Approximate values from a learned model for materials that may not exist

RaVBF10 (space group #62) / ML-DFT (r2SCAN) / electron effective mass: 29 m_0
Rh2Cu2Ga2Zn2La2Sr (space group #6) / ML-DFT (r2SCAN) / plasma frequency: 3.42 eV
AuRu8Co8GaAl7Mn7(010) surface (space group #12) / ML-DFT (r2SCAN) / E_vac − E_F: 4.67 eV
melt-quenched amorphous Ta2O5–Ga2O3–HfO2 (46.9 mol% Ta2O5, 30.1 mol% Ga2O3, 23 mol% HfO2) / ML-r2SCAN+rVV10 (remark: a learned potential made the glass) / ΔE_form: -2.82 eV/atom
Ni12TaGe3(001) surface (space group #123) / ML-DFT (PBEsol) / E_vac − E_F: 4.75 eV
Rh3Fe13 (space group #38) / ML-DFT (r2SCAN) / formation enthalpy: -0.09 eV/atom
VGe2/Ga2AsSb(110) contact / ML-DFT (r2SCAN) / areal energy density of the interface: 1.01 J/m²
Nb4CuNaAs2S20 (space group #1) / ML-HSEsol (remark: without LO-TO splitting) / highest phonon wavenumber at q = 0 (without LO–TO splitting): 550 cm^-1
melt-quenched amorphous Ta0.62Ti0.3Y0.08O1.54N0.49 / ML-DFT (r2SCAN) (remark: a learned potential made the glass) / predicted band gap E_g including band-tail states: 2.48 eV
Ta5W2 (space group I4/mmm), (112) surface / ML-DFT (r2SCAN) / surface formation energy: 3.04 J/m²
TiOCl bilayer / ML-r2SCAN+rVV10 (remark: this method failed a lab check) / work of separation: 0.223 J/m²
GaAs/Al0.6875Ga0.3125As0.625Sb0.375 on GaAs(001) / ML-HSE06 + spin-orbit coupling (remark: this method failed a lab check) / conduction-band offset (Al0.6875Ga0.3125As0.625Sb0.375 minus GaAs): 0.18 eV
Nb16YLa7O48 (space group #125) / ML-DFT (r2SCAN) / shear modulus G: 70 GPa
HfW2 on GaN(10-10) / ML-DFT (r2SCAN) / areal energy density of the interface: 0.63 J/m²
ordered Hg0.2Cd0.8Te(11-20) surface (space group #160), from the bulk band edges / ML-hybrid DFT (HSE06) / E_vac − E_VBM: 5.57 eV
W3Pt6Cu4Ca3 (space group #59) / ML-DFT (r2SCAN) / predicted energy gap: 0.00 eV